Machine-learning estimates, not calculations

crystal  symmetry  case  theory  remark  result
4H-SiC  P63mc  first-neighbour pair formed by F at a site normally held by C and substitutional O on the C site  ML-HSE06  shallow levels aren't counted  0/-1 charge-state transition energy above the VBM 2.87 eV
alpha-GaN  -  1NN complex of the Y_Ga substitutional defect with the C_N substitutional defect  surrogate HSE06  -  energy gain upon C_N(0) + Y_Ga(0) → C_N–Y_Ga(0) 0.18 eV
zinc-blende CdTe  -  single O interstitial paired with the B_Cd substitutional defect at nearest-neighbour distance  ML-HSE06  -  neutral binding energy 0.41 eV
α-Al2O3  -  Y on Al's site next to interstitial Cl  ML-estimated HSE06  -  association energy for Y_Al(+1) + Cl_i(+2) → Y_Al–Cl_i(+3) 0.15 eV